A fitted model's guesses

Li₃Se₄ in C2/m, neutral V_Se, Se-rich by ML-r2SCAN → E_f 0.09 eV